ML-r2SCAN+rVV10 gives Na3Mg2UTe6 (#12) a hole effective mass of 2.07 m_0.
ML-r2SCAN+rVV10 gives C12H17NO5S (P-1) a hole effective mass of 11.4 m_0.